Machine-learning estimates, not calculations

Formula, Space group, System, Theory, Remark, Result
monoclinic zirconia, -, F interstitial paired with Li substituting for Zr (F_i–Li_Zr), estimated HSE, shallow levels aren't counted, (2-/4-) transition level above the valence band 2.44 eV
α-Al2O3, R-3c, N on O's site next to interstitial Co, ML-predicted HSE, shallow levels aren't counted, (0/1-) acceptor level above the valence band 7.3 eV
monoclinic HfO2, P21/c, Ba on Hf's site next to interstitial O, ML-predicted HSE, shallow levels aren't counted, (1+/0) donor level above the valence band 0.84 eV
bixbyite indium oxide, -, "vacancy-assisted diffusion of substitutional Ga on In sites, charge state -3", ML-HSE, -, migration barrier 2.09 eV